Task: estimate the ML-DFT (r2SCAN) result for Ba<sub>3</sub>Ru<sub>4</sub>Ta [#139].
Answer: reflectivity at 650 nm 47.2 %

Q: What does ML-DFT (r2SCAN) give for LaInFe [P3m1]?
A: The reflectivity at 650 nm is 52.2 %.

Task: estimate the ML-DFT (r2SCAN) result for HfFe3P8 [P3112].
Answer: reflectivity at 650 nm 46.2 %

Task: estimate the ML-DFT (r2SCAN) result for Y2O3CuGe4 [P-4m2].
Answer: reflectivity at 650 nm 44.3 %

Task: estimate the ML-DFT (r2SCAN) result for Rh<sub>5</sub>RuLa<sub>6</sub> [#71].
Answer: reflectivity at 650 nm 53.2 %

Task: estimate the ML-DFT (r2SCAN) result for Ru<sub>5</sub>MnTi<sub>4</sub> [#148].
Answer: reflectivity at 650 nm 56.3 %

Q: What does ML-DFT (r2SCAN) give for Cu<sub>2</sub>Mg<sub>2</sub>LaGe<sub>2</sub> [#166]?
A: The reflectivity at 650 nm is 46.9 %.

Q: What does ML-DFT (r2SCAN) give for Ga<sub>3</sub>SnRh<sub>6</sub>Ca [#187]?
A: The reflectivity at 650 nm is 58.7 %.

Task: estimate the ML-DFT (r2SCAN) result for TiAg<sub>2</sub>P<sub>8</sub> [#12].
Answer: reflectivity at 650 nm 42.3 %

Task: estimate the ML-DFT (r2SCAN) result for Al<sub>2</sub>Cu<sub>8</sub>Ge [#12].
Answer: reflectivity at 650 nm 68.2 %

Task: estimate the ML-DFT (r2SCAN) result for La<sub>9</sub>YCa<sub>2</sub> [#166].
Answer: reflectivity at 650 nm 67.5 %

Q: What does ML-DFT (r2SCAN) give for Co<sub>3</sub>C<sub>2</sub> [#194]?
A: The reflectivity at 650 nm is 54.0 %.

Q: What does ML-DFT (r2SCAN) give for Zn<sub>3</sub>Pt<sub>4</sub>Ta [#123]?
A: The reflectivity at 650 nm is 62.1 %.

Task: estimate the ML-DFT (r2SCAN) result for Zn<sub>6</sub>CaRhBa<sub>2</sub> [#225].
Answer: reflectivity at 650 nm 38.9 %

Task: estimate the ML-DFT (r2SCAN) result for SrCuZnSi2 [I-4m2].
Answer: reflectivity at 650 nm 39.9 %

Q: What does ML-DFT (r2SCAN) give for ZnPdY [#62]?
A: The reflectivity at 650 nm is 61.5 %.

Q: What does ML-r2SCAN+rVV10 give for NiCu<sub>6</sub>Ta<sub>3</sub>Sc<sub>5</sub>S<sub>20</sub> [#216]?
A: The reflectivity at 650 nm is 30.0 %.

Task: estimate the ML-DFT (r2SCAN) result for Ag<sub>8</sub>Ti<sub>7</sub>ZrY<sub>16</sub>C<sub>8</sub> [#129].
Answer: reflectivity at 650 nm 46.0 %

Q: What does ML-DFT (r2SCAN) give for Zn<sub>3</sub>RhCa<sub>4</sub> [#25]?
A: The reflectivity at 650 nm is 64.1 %.

Task: estimate the ML-DFT (r2SCAN) result for In<sub>3</sub>Pt<sub>2</sub>Sr [#63].
Answer: reflectivity at 650 nm 53.6 %

Task: estimate the ML-DFT (r2SCAN) result for Ca2Mn7In2Sn2Pd7 [C2].
Answer: reflectivity at 650 nm 56.3 %

Q: What does ML-DFT (r2SCAN) give for Pd<sub>6</sub>Ba<sub>2</sub>NP [#166]?
A: The reflectivity at 650 nm is 43.3 %.

Task: estimate the ML-DFT (r2SCAN) result for Pt<sub>3</sub>Pd<sub>23</sub>Ag<sub>4</sub>Mg<sub>2</sub> [#212].
Answer: reflectivity at 650 nm 68.7 %

Task: estimate the ML-r2SCAN+rVV10 result for ordered GaSb<sub>0.5</sub>As<sub>0.5</sub> [#115].
Answer: reflectivity at 650 nm 39.3 %